Surrogate-model predictions

Formula & Symmetry & Case & Method & Pair binding energy at total charge -1 [eV] \\
\hline
monoclinic HfO2 & P21/c & Fe on Hf's site next to interstitial K & ML-HSE06 & 1.17 \\